Crystal, Symmetry, Theory, Minimum plasma frequency [eV]
hexagonal GaFe5Si4Pt, P63/mmc, ML-DFT-r2SCAN, 1.62
monoclinic K2Sc6In6Bi6Au3N, P21/m, ML-DFT-r2SCAN, 0.61